The accepted ML-estimated compression modulus of Ga2SiO5 is 148 GPa.
Example 2.3. Fe2GeS4 has an ML-estimated bulk modulus of 82 GPa.
> what's the room-temperature ML-estimated bulk modulus of La2SnNi9?
149 GPa
Sample: TaIr0.0196C0.9604. Known ML-estimated volume modulus: 338 gigapascals.
MnSbS3 (room temperature) — ML-estimated volume modulus: 39.0 GPa
Recall that the ML-estimated bulk modulus of Ni2Ge3 (No. 194) is 130 GPa.
Figure 3. Structure of Sc3Ga3Pt, whose ML-estimated bulk modulus is 110 GPa.
Per our discussion, MnSe1.6O0.4 has an ML-estimated volume modulus of 56 GPa.
Ta6Sn2Se is described by an ML-estimated bulk modulus B of 193 GPa.
props['Sc5Mn3']['ML-estimated modulus of compression'] = '77 GPa'